crystal, space group, system, method, remark, result
"non-crystalline B2O3–ZnO–Al2O3–CaO (33.6 mol% B2O3, 38.8 mol% ZnO, 15.7 mol% Al2O3, 11.9 mol% CaO)", -, -, ML-r2SCAN+rVV10, a learned potential made the glass, Young's modulus of elasticity 72 GPa
Ga3GeTe4, C2/m, -, ML-r2SCAN+rVV10, -, E_f -0.28 eV atom⁻¹
Ge8Sn15CS48, P1, (112) surface, ML-r2SCAN meta-GGA, -, E_surf 0.33 J m-2
Ba1 O21 Pt1 Sr4 Ti7, R3, -, ML-r2SCAN meta-GGA, -, static dielectric constant κ 86
Pd(111) (Fm-3m) grown on Ag2BaSnS4(001) (I222), -, -, ML-r2SCAN+rVV10, this method failed a lab check, interfacial work of separation 1.70 J m-2
Sr8Mn7AuO16, C2/m, -, ML-r2SCAN0, -, estimated electronic band gap 3.78 eV
Rb2(S2)F6, P1, -, ML-r2SCAN meta-GGA, -, electron effective mass m* 3.1 m_e
LiNbO3-type magnesium metagermanate, -, (11-23) slab, ML-r2SCAN meta-GGA, -, E_surf 1.66 J m-2
Y2Ru2In, P4/mbm, -, ML-r2SCAN meta-GGA, -, E_f -0.35 eV atom⁻¹
C4 Ge4 Ho7 Mg4 Y1, P1, -, ML-HSE06 hybrid DFT, 4f levels left out, estimated electronic band gap 0.06 eV
Ba2 Co1 Ni1 Si2, P-4m2, -, ML-r2SCAN meta-GGA, -, estimated electronic band gap 0.00 eV
non-crystalline Ge33Si15S52 (at.%), -, -, ML-r2SCAN+D3, a learned potential made the glass, energy of formation (E_form) -0.32 eV atom⁻¹
film of TeO2(100) (P41212) on GeSb2Te4(0001) (R-3m), -, -, ML-r2SCAN+rVV10 with HSE06 band edges, -, VBO (film − the substrate) -1.75 eV
SrP3, C2/m, C on P's site, ML-HSE06 hybrid DFT, further charges may be stable, acceptor ionization energy (0/-1) 0.44 eV
Li5ICl4, R-3m, -, ML-HSE06 hybrid DFT, -, estimated electronic band gap 4.66 eV
interface between W(110) and Ti-terminated PbTiO3(100), -, -, ML-r2SCAN+rVV10, this method failed a lab check, interfacial work of separation 2.28 J m-2